Predictions of a model fitted to DFT for possibly hypothetical materials

ML-HSE06 predicts that antisite Sb on the K sublattice (Sb_K) in K3SbO3 (space group I-43m) (remark: further charges may be stable) has a (0/+1) donor level above the valence band of 2.0 eV.
ML-HSE06 gives antisite Mg on the Na sublattice (Mg_Na) in Na2MgH4 (space group P1) (remark: further charges may be stable) a (0/+1) donor level above the valence band of 4.0 eV.
ML-r2SCAN+rVV10 with HSE06 band edges gives the As self-interstitial (As_i) in Ca3Ga2As4 (space group Pnnm) (remark: further charges may be stable) a (0/+1) donor level above the valence band of 0.2 eV.
ML-r2SCAN with HSE06 band edges predicts that Nb-site Mn (Mn_Nb) in CsNbB2O6 (space group Pmn21) (remark: further charges may be stable) has a (0/+1) donor level above the valence band of 1.0 eV.
ML-HSE06 predicts that Dy on Ag's site in AgAlO2 (space group R-3m) (remark: further charges may be stable; 4f levels left out) has a (0/+1) donor level above the valence band of 2.5 eV.
ML-r2SCAN with HSE06 band edges gives Ga-site Si (Si_Ga) in monoclinic calcium gallate (remark: further charges may be stable) a (0/+1) donor level above the valence band of 4.9 eV.
ML-DD-RSH-CAM gives a Bi vacancy (V_Bi) in SrMgBiF (space group P4/nmm) (remark: further charges may be stable) a (0/+1) donor level above the valence band of 1.4 eV.
ML-HSE06 predicts that W on Nb's site in Au3NbTe4 (space group P-43m) (remark: further charges may be stable) has a (0/+1) donor level above the valence band of 0.9 eV.
ML-HSE06 gives P-site S (S_P) in AsP5 (space group Cm) (remark: further charges may be stable) a (0/+1) donor level above the valence band of 0.2 eV.
ML-HSE06 gives O-site F (F_O) in MgSe2O5 (magnesium diselenite) (space group Pbcn) (remark: further charges may be stable) a (0/+1) donor level above the valence band of 2.3 eV.
ML-r2SCAN with HSE06 band edges gives As-site Se (Se_As) in SrGa2As2 (space group P2/m) (remark: further charges may be stable) a (0/+1) donor level above the valence band of 0.8 eV.
ML-DD-RSH-CAM gives a N vacancy (V_N) in ZnBaGe2N4 (space group I-4) (remark: further charges may be stable) a (0/+1) donor level above the valence band of 2.6 eV.
ML-HSE06 predicts that the H interstitial (H_i) in SnS2 (tin disulfide) (space group P63mc) (remark: further charges may be stable) has a (0/+1) donor level above the valence band of 2.0 eV.
ML-r2SCAN with HSE06 band edges predicts that O-site F (F_O) in CuInO2 (copper indium oxide) (space group R-3m) (remark: further charges may be stable) has a (0/+1) donor level above the valence band of 1.6 eV.
ML-r2SCAN with HSE06 band edges gives Be-site Al (Al_Be) in LiBeN (space group P21/c) (remark: further charges may be stable) a (0/+1) donor level above the valence band of 2.9 eV.
ML-r2SCAN with HSE06 band edges predicts that an O vacancy (V_O) in BeSc2CO2 (space group P63mc) (remark: further charges may be stable) has a (0/+1) donor level above the valence band of 1.0 eV.
ML-DD-RSH-CAM predicts that Th on K's site in KNaTe (space group Pnma) (remark: further charges may be stable) has a (0/+1) donor level above the valence band of 3.6 eV.
ML-HSE06 predicts that Ba-site Al (Al_Ba) in C4H4BaO6 (barium tartrate) (space group P21/c) (remark: further charges may be stable) has a (0/+1) donor level above the valence band of 4.1 eV.
ML-HSE06 gives interstitial Br in BiCdO2Br (space group I4mm) (remark: further charges may be stable) a (0/+1) donor level above the valence band of 1.2 eV.
ML-r2SCAN+rVV10 with HSE06 band edges gives In-site Sn (Sn_In) in InP (indium phosphide) (space group F-43m) (remark: further charges may be stable) a (0/+1) donor level above the valence band of 1.4 eV.
ML-DD-RSH-CAM gives antisite Pa on the P sublattice (Pa_P) in Ca3Pa2MgP6 (space group C2/m) (remark: further charges may be stable) a (0/+1) donor level above the valence band of 0.9 eV.
ML-r2SCAN with HSE06 band edges gives a S vacancy (V_S) in GePd2S4 (space group P21/m) (remark: further charges may be stable) a (0/+1) donor level above the valence band of 0.4 eV.
ML-HSE06 gives antisite Ti on the O sublattice (Ti_O) in ordered Hf0.25Ti0.75O2 (space group C222) (remark: further charges may be stable) a (0/+1) donor level above the valence band of 3.9 eV.
ML-DD-RSH-CAM predicts that B-site Si (Si_B) in InBO3 (indium borate) (space group R-3c) (remark: further charges may be stable) has a (0/+1) donor level above the valence band of 5.8 eV.